A fitted model's guesses for possibly hypothetical materials.

crystal & symmetry & theory & B_0 [GPa] \\
\hline
BiIO & P4/nmm & ML-r²SCAN+rVV10 & 37.1 \\
lanthanum titanium germanide LaTiGe3 & P63/mmc & ML-r2SCAN & 96 \\
Cl2Fe14H8 & Cmc21 & ML-r²SCAN+rVV10 & 87 \\
BGaMg2O5 & P2/c & ML-r2SCAN & 166 \\
lithium calcium silver fluoride LiCaAgF4 & P2221 & ML-r²SCAN+rVV10 & 64 \\
SMoO4 & P21/c & ML-r²SCAN+U & 69 \\
Ba4Ag35 & Pm-3n & ML-r²SCAN+rVV10 & 77 \\
Co2Ni27Ge6As4P & P-3m1 & ML-r2SCAN & 195 \\
BaBiO6SrTa & Pc & ML-r2SCAN & 117 \\
tantalum tungsten tin antimonide Ta6W5SnSb & P4mm & ML-PBEsol & 173 \\
Cr3O8P2 & P-1 & ML-r²SCAN+U & 82 \\
monoclinic MnSO3·3H2O & - & ML-r²SCAN+U+rVV10 & 41.5 \\
MnCu4Au & Cmmm & ML-r2SCAN & 146 \\
potassium aluminum germanide KAl3Ge & P4/nmm & ML-r2SCAN & 37.2 \\
rubidium sodium copper fluoride RbNa4Cu3F12 & Im-3 & ML-r2SCAN & 55 \\
palladium telluride Pd5Te4 & C2 & ML-r2SCAN & 89 \\
GeS2 & P21/c & ML-r²SCAN+D4 & 14.0 \\
Ge4Mo3N9 & Pm & ML-r2SCAN & 111 \\
AgAsAu6Sb & P-31m & ML-r2SCAN & 108 \\
C9H7NO4Zn & C2/c & ML-r²SCAN+rVV10 & 25.6 \\
Ti5Sn3P & P63/mcm & ML-r2SCAN & 123 \\
CrIrSe4 & P2/m & ML-r²SCAN+rVV10 & 56 \\
tin magnesium uranium oxide Sn2MgUO6 & P21/c & ML-r2SCAN & 64 \\
sodium tantalum sulfide NaTaS2 & P63/mmc & ML-r2SCAN & 85 \\